At the ML-r²SCAN level, GdAcCuTiO₆ (Pc, No. 7) shows a hole effective mass of 2.29 m0.
At the ML-r2SCAN+rVV10 level, orthorhombic NiSb₂(101) on top of cubic ZrRh₃(110) (remark: this method failed a lab check) shows a work of separation W_sep of 3.30 J m⁻².
At the ML-HSE06 level, a (0001) slab of Bi₂O₃ (P3̄m1, No. 164) (from the bulk band edges) shows a valence band maximum below the vacuum level of 6.01 eV.
At the ML model of the study of a defect (r2SCAN, against HSE06's band edges) level, Co on Gd's site in Gd2InCu4AuO8 (P-3m1) (remark: further charges may be stable) shows an energy of formation of the defect with the Fermi energy at the gap centre, in the growth limit that favours it of 1.25 eV.
According to an ML model of a learned potential, a-SiSrOx (Si:Sr = 80:20) has a density of 2.69 g/cm3.
At the ML-r²SCAN level, Mg₄MoP₂N₈ (P6₃mc, No. 186) shows a hole effective mass of 2.07 m0.
At the ML-r²SCAN level, a dilute Ag solute in Si (Im-3m) shows an E_sol relative to the pure solute element of 1.41 eV.
At the ML-r2SCAN+rVV10 level, Pmmn Cu3Al(100) on P-3m1 ZrSe2(0001) (remark: this method failed a lab check) shows a work of separation W_sep of 0.72 J m⁻².
According to ML-PBEsol + SOC, AlTi₃S₆ (R3m, No. 160) has an electron-phonon resistivity at 300 K of 118 micro-ohm cm.
According to an ML model of a dielectric-dependent hybrid + SOC, a β-Ga₂O₃/β-Al₁.₅In₀.₅O₃ heterostructure, pseudomorphic on β-Al₀.₂₅Ga₁.₇₅O₃(2̄01) (remark: this method failed a lab check) has a valence band step from β-Al₁.₅In₀.₅O₃ to β-Ga₂O₃ of 0.03 eV.
At the ML-r²SCAN level, a (011) slab of Sc₆CuZn₃ (P2₁/m, No. 11) shows a workfunction of 3.39 eV.
According to ML-r²SCAN, Sr₂InSn₈ (P1̄, No. 2) has a formation energy per atom of -0.25 eV per atom.